Estimates for ideal, clean interfaces

L12 ScRh3(100) on a cubic Cu3TaS4(100) substrate by estimated r2SCAN+rVV10 (remark: this method failed a lab check: work of separation) => separation work 1.89 J/m^2